Machine-learning estimates, not calculations

ML-predicted HSE06 run on germanium, B in place of one Ge atom paired with a F atom occupying a Ge site finished: complex binding energy for total charge +1 = 0.69 eV
ML-predicted HSE06 run on β-Ga2O3, Al on Ga's site next to Fe on Ga's site finished: neutral complex dissociation energy = 0 eV